These calculated values have been blurred a little, so none is exact

## ordered In0.5Ga0.5As (space group P-4m2), interstitial Sb (Sb_{i}) diffusion, ordered zinc-blende, q = +1
approximate HSE06 results
remark: The search reached its limit of time before it had tried every likely hop, so a lower path is likelier than usual
migration barrier (along [1 0 0]): 0.53 eV